Properties predicted by machine learning for real and hypothetical materials

1. amorphous In88Ti7Sn5 oxide: ML-r2SCAN+rVV10 (remark: a learned potential made the glass) density (d) 6.70 g/cm^3
2. amorphous (Al2O3)0.235(HfO2)0.457(TiO2)0.309: ML-r2SCAN+rVV10 (remark: a learned potential made the glass) density (d) 6.08 g/cm^3